Estimates from a network trained on simulations for materials that may not exist (not calculations):

crystal, symmetry, functional, transverse wave speed cT [km s⁻¹]
Rb₃Ce₂AcSe₆, "C2/m, monoclinic", ML-r2SCAN+rVV10, 2.00
YSc₂Ga₄, "Immm, orthorhombic", ML-r2SCAN meta-GGA, 3.20
Mg2Mo2C3, C2/m, ML-r2SCAN meta-GGA, 4.25
Ca₂Ti₆Ga₃, "P6̄2m, hexagonal", ML-r2SCAN meta-GGA, 3.03